Estimated by a model fitted to DFT

1. trigonal Si₃N₄(101̄0)/GdGaO₃(001): surrogate r2SCAN+rVV10 W_sep 4.12 J/m2
2. cubic La(100)/CaF₂(110): surrogate r2SCAN+rVV10 (remark: this method failed a lab check: work of separation) W_sep 0.92 J/m2
3. ZnGa₂O₄(110)/cubic SrZrO₃(110): surrogate r2SCAN+rVV10 W_sep 2.85 J/m2
4. Fd-3m Bi2Ir2O7(100) on Fd-3m Ca2Ta2O7(100): surrogate r2SCAN+rVV10 (remark: this method failed a lab check: work of separation) W_sep 1.66 J/m2
5. Rh(001)–NaTaO₃(001) interface: surrogate r2SCAN+rVV10 (remark: this method failed a lab check: a work of adhesion's change between two substrates) W_sep 1.39 J/m2
6. ErAs(100)/HgCdTe₂(001) [zincblende (100)]: surrogate r2SCAN+rVV10 (remark: this method failed a lab check: work of separation) W_sep 0.58 J/m2
7. Ir(111)–PbO(001) interface: surrogate r2SCAN+rVV10 (remark: this method failed a lab check: a work of adhesion's change between two substrates) W_sep 1.17 J/m2
8. RuAl(110)–B-ended NbB₂(0001) interface: surrogate r2SCAN+rVV10 (remark: this method has passed no lab check, and failed one on pairs that react) W_sep 4.31 J/m2
9. AgLaOS(001)/RbYS₂(0001): surrogate r2SCAN+rVV10 W_sep 0.87 J/m2
10. TiAl(101)/SrIn₂O₄(001): surrogate r2SCAN+rVV10 (remark: this method failed a lab check: work of separation) W_sep 2.42 J/m2
11. zinc-blende BN(110)/NaBr(110): surrogate r2SCAN+rVV10 W_sep 0.27 J/m2
12. C2/m Nb2Se(100) on P63/mmc Ti2GaN(0001): surrogate r2SCAN+rVV10 W_sep 3.21 J/m2